Machine-learning estimates for real and hypothetical materials.

We ran ML-HSE06 on Bi₁₇Ac₆YO₃₆ [P1] and found that its estimated electronic band gap is 3.12 eV.
We ran ML-HSE06 on C₂₆H₁₆F₈P₂ [P1̄] and found that its estimated electronic band gap is 4.00 eV.
We ran ML-HSE06 on Pr₁₂Ge₃Te₂As₆Se [I4/m] (remark: 4f levels left out) and found that its estimated electronic band gap is 0.00 eV.
We ran ML-HSE06 on SrMoCoP2 [I4/mmm] and found that its estimated electronic band gap is 0.00 eV.
We ran ML-HSE06 on LiHg2InS4 [I-42m] and found that its estimated electronic band gap is 1.75 eV.
When FrNbOBr₄ [C2] is calculated with ML-HSE06, the estimated electronic band gap is 2.79 eV.
We ran ML-HSE06 on ZnGa₅Al₆Nb₃O₂₄ [Cm] and found that its estimated electronic band gap is 2.07 eV.
We ran ML-HSE06 on calcium metaborate [C222] and found that its estimated electronic band gap is 7.70 eV.
When Sr2GdSbO6 [P-1] is calculated with ML-HSE06, the estimated electronic band gap is 5.41 eV.
We ran ML-HSE06 on NaSrIn₃As₆ [R3̄m] and found that its estimated electronic band gap is 0.68 eV.
We ran ML-HSE06 on ordered Cr₂Te₂.₂₅S₀.₇₅ [R3] and found that its estimated electronic band gap is 0.00 eV.
We ran ML-HSE06 on BaBi2Cu2O4Te2 [P31m] and found that its estimated electronic band gap is 0.00 eV.
We ran ML-HSE06 on K₂YUS₄ [P2/m] and found that its estimated electronic band gap is 0.72 eV.
We ran ML-HSE06 on In₃Te₂S [P3̄m1] and found that its estimated electronic band gap is 0.00 eV.
We ran ML-HSE06+D3 on (NO₂)₈(ClF₆)(VF₆)₇ [Cmmm] and found that its estimated electronic band gap is 3.34 eV.
When Rb₂UPuSe₄ [P2/m] is calculated with ML-HSE06, the estimated electronic band gap is 0.64 eV.
When AgMg₂ScSe₄ [I4̄2m] is calculated with ML-GW (G0W0 from HSE06), the estimated electronic band gap is 3.93 eV.
When C₁₆H₁₃ClO₃S [P1̄] is calculated with ML-HSE06, the estimated electronic band gap is 4.09 eV.
We ran ML-HSE06 on Sr₂CaYTe₄ [P2/m] and found that its estimated electronic band gap is 0.00 eV.
When Na₂₄PbMg₃Cl₃₂ [Pm3̄m] is calculated with ML-HSEsol, the estimated electronic band gap is 5.48 eV.
When MgF₄ [P1̄] is calculated with ML-HSE06, the estimated electronic band gap is 5.02 eV.
We ran ML-HSE06 on Sc₄Fe₂Ge₃C₃ [C2/c] and found that its estimated electronic band gap is 0.00 eV.
When GeW17Se36 [P-6m2] is calculated with ML-HSE06, the estimated electronic band gap is 0.04 eV.
When LiAlGeSiN4 [I-4] is calculated with ML-HSE06, the estimated electronic band gap is 4.82 eV.
We ran ML-HSE06 on K4Tl2Se3O9 [P-3m1] and found that its estimated electronic band gap is 4.22 eV.
We ran ML-HSE06 on Tl8Rh3Cl4 [C2/m] and found that its estimated electronic band gap is 0.00 eV.
When K₆MgH₈ [Fm3̄m] is calculated with ML-HSE06, the estimated electronic band gap is 4.10 eV.
We ran ML-HSE06 on Li4Ga3FeCu2Ge2S12 [P-1] and found that its estimated electronic band gap is 2.13 eV.
We ran ML-HSE06 on Ba₄SiBr₄ [C2/m] and found that its estimated electronic band gap is 0.74 eV.
When Li₂MgSiSe₂S₂ [Fmm2] is calculated with ML-HSE06, the estimated electronic band gap is 3.55 eV.
We ran ML-HSE06 on LaThGe₃Te₂N₅ [P1] and found that its estimated electronic band gap is 1.96 eV.
When VMoPdSe3 [P63/mmc] is calculated with ML-HSE06, the estimated electronic band gap is 0.00 eV.